Estimates from a network trained on simulations for known or invented materials.

a-HfO$_{2}$-TiO$_{2}$ (molar ratio 81:19) was studied in ML-r2SCAN+rVV10 (remark: a learned potential made the glass), where its density (d) equals 8.56 g/cc.